Surrogate-model predictions

Crystal & Theory & Remark & W_sep [J/m2] \\
\hline
orthorhombic CsO (011) with a tetragonal TaMoN (001) overlayer & ML-predicted r2SCAN+rVV10 & this method failed a lab check: work of separation & 0.4 \\
Im-3m Li(110) on Fm-3m Pb(100) & ML-predicted r2SCAN+rVV10 & - & 1.2 \\
rhombohedral BiI3 (01-12) with an antifluorite Ir2P (110) overlayer & ML-predicted r2SCAN+rVV10 & this method failed a lab check: work of separation & 1.1 \\
orthorhombic W2C (010) with a rutile IrO2 (101) overlayer & ML-predicted r2SCAN+rVV10 & - & 4.4 \\
orthorhombic Sr3GeO (100) with a cubic Nb3Sn (110) overlayer & ML-predicted r2SCAN+rVV10 & this method failed a lab check: work of separation & 1.9 \\
Pd (111)/B-ended ScB2 (0001) interface & ML-predicted r2SCAN+rVV10 & this method has passed no lab check, and failed one on pairs that react & 4.7 \\
cubic CoSi (110) with a cubic TiC (100) overlayer & ML-predicted r2SCAN+rVV10 & - & 2.6 \\
tetragonal BaO2 (001) with a tetragonal Mo2B (101) overlayer & ML-predicted r2SCAN+rVV10 & this method failed a lab check: work of separation & 4.3 \\
hexagonal SrCuAs (10-12) with a hexagonal Ru (10-10) overlayer & ML-predicted r2SCAN+rVV10 & this method failed a lab check: work of separation & 2.8 \\
rhombohedral Ba3As2O8 (0001) with a tetragonal Ta5Ge3 (101) overlayer & ML-predicted r2SCAN+rVV10 & this method failed a lab check: work of separation & 1 \\
P-3m1 Ag2F(10-10) on Fd-3m TiW(100) [bcc (100)] & ML-predicted r2SCAN+rVV10 & - & 3.4 \\
P-3m1 NiTe2(0001) on P-3m1 MgAl2C2(10-11) & ML-predicted r2SCAN+rVV10 & this method failed a lab check: work of separation & 0.8 \\
I4/mmm In(110) on C2/m AlNbO4(20-1) & ML-predicted r2SCAN+rVV10 & this method failed a lab check: work of separation & 0.3 \\
tetragonal WSi2 (001) with a rhombohedral Ni3Se2 (01-12) overlayer & ML-predicted r2SCAN+rVV10 & - & 1.2 \\
trigonal MgBe2N2 (0001) with a C15 HfMo2 (111) overlayer & ML-predicted r2SCAN+rVV10 & this method failed a lab check: work of separation & 2.6 \\
Li (110)/layered boron nitride-type BN (0001) interface & ML-predicted r2SCAN+rVV10 & this method failed its lab check & 0.2 \\